Neural-network predictions (not calculations):

| formula | symmetry | system | theory | result |
|---|---|---|---|---|
| BaPbHf2Y4O12 | Imm2 | - | ML-DFT-r2SCAN | average LTC at 300 K excluding isotope scattering, from r2SCAN Boltzmann transport calculations 1.8 W m⁻¹ K⁻¹ |
| SnPrSbO6 | P312 | at 300 kelvin | ML-DFT-r2SCAN | lattice thermal conductivity without isotope scattering 10 W m⁻¹ K⁻¹ |